Estimates from a network trained on simulations for materials that may not exist (not calculations)

Fm-3m LiCl(100) on P4/ncc Sr3SiO5(110) by ML-r²SCAN+rVV10 with HSE06 band edges → CBO (LiCl − Sr3SiO5) 0.3 eV